ML-r²SCAN+rVV10 gives Cu4OTeS2 (P2/m) an interband contribution to ε<sub>2</sub> at 1.25 eV of 13.7.